Estimates from a network trained on simulations for real and hypothetical materials.

With ML-r2SCAN and PBEsol+U, we obtain for tetragonal AlCr4NiS4Se4 (No. 115) an ε_inf of 13.